Ge–Si–Se glass (15 at.% Ge, 16 at.% Si and 69 at.% Se) by ML-r2SCAN+rVV10 (remark: a learned potential made the glass) → volumetric mass density 3.67 g/cm^3
Si-Y-B-Al-O-N glass (cation ratio Si:Y:B:Al = 41:25:20:14, N/(N+O) = 0.18) by ML-r2SCAN+rVV10 (remark: a learned potential made the glass) → volumetric mass density 3.31 g/cm^3
InTiGaOx glass (In:Ti:Ga = 44:34:22) by ML-r2SCAN+rVV10 (remark: a learned potential made the glass) → volumetric mass density 5.58 g/cm^3
amorphous Ba70Al30 oxynitride with 62% N by ML-r2SCAN+rVV10 (remark: a learned potential made the glass) → volumetric mass density 4.91 g/cm^3